Values estimated by a neural network for real and hypothetical materials:

ML-r2SCAN meta-GGA run on CoNiPd4Si3 [Amm2] finished: shear modulus = 59 GPa
ML-r2SCAN meta-GGA run on melt-quenched amorphous Si0.57B0.34P0.05Li0.04O1.79 (remark: a learned potential made the glass) finished: dielectric constant κ (static) = 3.9
ML-r2SCAN+rVV10 run on SrTiN2(10-14) slab [R-3m] finished: ionization energy = 2.9 eV
ML-r2SCAN meta-GGA run on Lu4HfGe3O14(0001) slab [R-3m] finished: ionization energy = 6.5 eV